According to ML-r²SCAN, a single Zr ↔ V site swap in V8 Zr1 in C2/m (charge: 0) has an energy required to interchange two atoms on nearby lattice sites of 0.29 eV.